1. NaSbV2O8 (space group No. 147): ML-r²SCAN predicted E_g 3.34 eV
2. β-AlGa0.75In0.25O3/β-Ga0.5Al1.5O3 heterojunction, (001) orientation, at the in-plane lattice constant of β-Al0.5In0.5GaO3: an ML model of a dielectric-dependent hybrid with spin–orbit coupling (remark: this method failed a lab check) conduction band step from the first layer to the second layer 0.63 eV
3. B22P3Se4 (space group No. 164): an ML model of an optimally tuned hybrid with spin-orbit coupling predicted E_g 3.62 eV
4. LiRa2BiSe (space group P21): ML-r²SCAN electronic dielectric constant 7.16
5. (110) Ir4Ni5 surface (space group No. 139): ML-r²SCAN vacuum work function 5.11 eV
6. CdCu2SiSI3 (space group No. 8), copper vacancy hopping, ion charge: 1, path: the easiest: ML-r2SCAN on a learned potential's paths diffusion energy barrier 0.53 eV
7. Mg0.8Hf0.2O1.2 on top of SiGe3: ML-r2SCAN with hybrid band edges (remark: a learned potential made the glass; this method failed a lab check) CBO (insulator minus the semiconductor) 2.26 eV
8. GaBTe2 (space group No. 187), V_B, at the defect's most favorable μ limit: ML-r2SCAN+rVV10 with HSE06 band edges (remark: further charges may be stable) formation energy for E_F in the middle of the band gap 1.07 eV